README: all listed values are machine-learned estimates of what the stated method would give and should not be cited as calculations or measurements. Some random noise has been added.

This section concerns C occupying one Ge site at the buried interface of Nb2AlC-covered Ge (110) (remark: an idealized interface), whose bulk-to-interface segregation energy in ML-predicted DFT-r2SCAN is about -1.6 eV.
For the segregation energy per atom (most stable interface position minus a position inside the semiconductor) for an interface between LaIr2 (relaxed from COD 2310884) and Si (110) containing Bi at a site normally held by Si (remark: an idealized interface), the ML-predicted DFT-r2SCAN value is -1.28 eV.
When S substituting for Si at the interface between ZrVSi and Si (100) (remark: an idealized interface) is treated with ML-predicted DFT-r2SCAN, the interface segregation energy is -3.0 eV.
Modelling the Ru/Si (110) heterointerface hosting a single Mn interstitial (remark: an idealized interface) with ML-predicted DFT-r2SCAN, one finds that the segregation energy (final minus initial energy as the dopant leaves the semiconductor interior for the best interface site) is about -3.56 eV.
